Machine-learning estimates, not calculations

ML-estimated HSE predicts that Lu_Hf-Coᵢ in m-hafnium oxide has a pairing energy ((Lu_Hf-Coᵢ)⁰ formed from Lu_Hf¹⁻ + Coᵢ¹⁺, positive if bound) of 0.41 eV.
ML-HSE gives Fe_Al-V_Al in θ-alumina (space group #12) a pairing energy ((Fe_Al-V_Al)⁴⁻ formed from Fe_Al¹⁻ + V_Al³⁻, positive if bound) of -1.23 eV.
ML-estimated HSE predicts that Cl_C-N_Si in 4H-silicon carbide has a pairing energy ((Cl_C-N_Si)¹⁻ formed from Cl_C⁰ + N_Si¹⁻, positive if bound) of 3.07 eV.